# Output of a DFT surrogate for real and hypothetical materials (not first-principles results)

crystal	space group	system	theory	remark	result
a-Te0.61Ge0.18Se0.12As0.09	-	-	ML-r2SCAN+D3	a learned potential made the glass	formation energy 0.05 eV/atom
Cu3Se2/Si(100) metal-semiconductor junction	-	-	ML-r2SCAN with HSE06 band edges	this method failed a lab check	electron barrier 0.46 eV
hexagonal Ag2Sr	P6/mmm, hexagonal	(10-10) slab	ML-DFT-r2SCAN	-	work function 3.83 eV
rhombohedral Al2C2Mg14Sn21W15	R3m, rhombohedral	-	ML-DFT-r2SCAN	-	plasma frequency 2.10 eV
a-Si0.79Ga0.15Pb0.06O1.87	-	-	ML-DFT-r2SCAN	a learned potential made the glass	static dielectric constant 4.98
Mg18Si10Sn5Bi3	P-3m1	-	ML-r2SCAN+rVV10	-	shear modulus 26.2 GPa
triclinic O8SrV3	P-1, triclinic	-	ML-r2SCAN+U	without LO-TO splitting	highest zone-center phonon 955 cm-1
NiFe2O4(100) [spinel (110)] on a PbSe(100) substrate	-	-	ML-r2SCAN+rVV10 with HSE06 band edges	-	valence offset (film less substrate) -1.62 eV